{"formula": "Mn3Nb3Cr6Se16", "sg": "P1, No. 1", "xc": "ML-r²SCAN", "magnetic polarization J [T]": 0.522}
{"formula": "ZnGa2Te4", "sg": "I-42m, No. 121", "case": "calculated at 300 K", "xc": "ML-r2SCAN+rVV10", "four-phonon scattering as a percentage of all scattering of heat-carrying phonons": 9.3}
{"formula": "K7O2Cl3", "sg": "I4/mmm", "xc": "ML-r2SCAN + SOC", "CB spin-splitting coefficient α [eV Å]": 0.0000}
{"formula": "PtAg3", "sg": "C2/m, No. 12", "xc": "ML-r²SCAN", "Im ε_inter at ħω = 5 eV": 4.42}